Estimates, from a fitted model

For each compound: ML-estimated highest Γ-point phonon frequency [cm-1]; ML-estimated heat conductivity [W/(m K)]; ML-estimated enthalpy of formation [eV/atom]
Ca3CuPtO6 | 660 1.93 -2.19
CeAuP2 | 300 4.04 -0.91
NiAuC2 | 1400 20.0 0.34
EuGa6 | 240 8.5 -0.36
CuGa2S4 | 380 3.14 -0.78
Mg3Re3B2O10 | 1100 4.84 -2.28
Mg2BaH6 | 1400 3.93 -0.41
PrSb2BrO4 | 560 1.79 -2.15
Ga0.98Co0.02V4S8 | 450 2.33 -1.06
CoGe6 | 290 17.9 -0.04
TbGa3(BO3)4 | 1300 4.70 -2.72
LaO0.59F0.41BiS2 | 450 1.40 -1.96
Li2Sb3Sn | 280 1.75 -0.31
TbYO3 [P63cm, hexagonal] | 600 6.7 -3.90
Sr4Sb2Pd2Se4S | 270 1.26 -1.40
AgY(MoO4)2 [I41/a, tetragonal] | 880 1.86 -2.23
RuI2O | 620 2.66 -0.56
Li2PdC2 | 2000 7.3 -0.10
Sr4OF6 | 400 2.70 -4.00
Sr2LiIO6 | 740 1.84 -2.12
Na2CrSe4 | 350 0.97 -0.77
TaTlGe3S9 [P-6c2, hexagonal] | 480 0.93 -0.59
KAlSe2 | 410 1.59 -1.35
O3MgCo2 | 510 8.7 -1.88
Na2Se3Mo3O16 | 990 1.64 -1.59
VCuS2 | 410 1.65 -0.84
CrS3 | 510 5.2 -0.63
Sr3Sc2B6O15 | 1400 3.06 -3.18
GdVTeO6 | 910 1.73 -2.46
Na2LiMn(CN)6 | 2100 2.20 -0.17
K3PO8 [I-42m, tetragonal] | 1000 1.27 -1.44
Y0.94Eu0.06NbO4 | 820 3.11 -3.45